{"compound": "BiPSe4", "space_group": "C2/c", "system": "(001) facet", "method": "an ML model of the study of adsorption in HSE06+D4 (starting from r2SCAN's structures)", "CO adsorption energy (HSE06+D4) [eV]": -0.20}
{"compound": "Ca2YAl3Hf2O12", "space_group": "I4_1/acd", "system": "(110) facet", "method": "ML-DFT (r2SCAN)", "CO adsorption energy (r2SCAN) [eV]": -1.24}
{"compound": "Ti4SiBa3", "space_group": "P63/mmc", "system": "(10-10) surface", "method": "ML-DFT (r2SCAN)", "meta-GGA (r2SCAN) adsorption energy for *O [eV]": -3.13}
{"compound": "Ta3Ni", "space_group": "P42/n", "system": "(110) surface", "method": "ML-DFT (r2SCAN)", "meta-GGA (r2SCAN) adsorption energy for *S [eV]": -3.21}
{"compound": "BeBiP", "space_group": "P1", "system": "(100) facet", "method": "an ML model of the study of adsorption in HSE06 (starting from r2SCAN's structures)", "HSE06 adsorption energy of O [eV]": -0.71}
{"compound": "La2YRh9", "space_group": "R-3m", "system": "(01-18) facet", "method": "ML-BEEF-vdW, on RPBE's structures", "adsorption energy ΔE_H calculated with the BEEF-vdW functional [eV]": -0.69}
{"compound": "ScHf3C4", "space_group": "Pm-3m", "system": "(100) surface", "method": "ML-DFT (r2SCAN)", "meta-GGA (r2SCAN) adsorption energy for *H [eV]": -1.30}
{"compound": "HgZn4Te5", "space_group": "Cmc2_1", "system": "(110) facet", "method": "an ML model of the study of adsorption in HSE06 (starting from r2SCAN's structures)", "HSE06 adsorption energy of O [eV]": 1.98}
{"compound": "Cu7Sb", "space_group": "P21/m", "system": "(11-3) surface", "method": "ML-DFT (r2SCAN)", "meta-GGA (r2SCAN) adsorption energy for *F [eV]": -0.48}
{"compound": "NiIr", "space_group": "P4/mmm", "system": "(101) facet", "method": "ML-RPBE", "DFT-RPBE adsorption energy E_ads of H [eV]": -0.40}
{"compound": "TmTi2Pd9", "space_group": "Immm", "system": "(103) facet", "method": "ML-DFT (r2SCAN)", "meta-GGA (r2SCAN) adsorption energy for *H [eV]": -0.75}
{"compound": "MoZr2N", "space_group": "C2/m", "system": "(001) facet", "method": "an ML model of the study of adsorption in HSE06+D4 (starting from r2SCAN's structures)", "HSE06-D4 E_ad of H [eV]": -1.37}
{"compound": "TaAl4Zn2Ge2Au", "space_group": "P-3m1", "system": "(02-21) surface", "method": "ML-DFT (r2SCAN)", "meta-GGA (r2SCAN) adsorption energy for *N [eV]": -1.16}
{"compound": "MnCo5Al4", "space_group": "P4/mmm", "system": "(110) facet", "method": "ML-RPBE", "CO adsorption energy (RPBE) [eV]": -1.91}
{"compound": "Ba4Pd", "space_group": "I4/mmm", "system": "(100) facet", "method": "ML-DFT (r2SCAN)", "CO adsorption energy (r2SCAN) [eV]": -1.53}
{"compound": "Pd2GaAl", "space_group": "Fm-3m", "system": "(110) facet", "method": "an ML model of the study of adsorption in HSE06 (starting from r2SCAN's structures)", "HCOO adsorption energy (HSE06) [eV]": -1.61}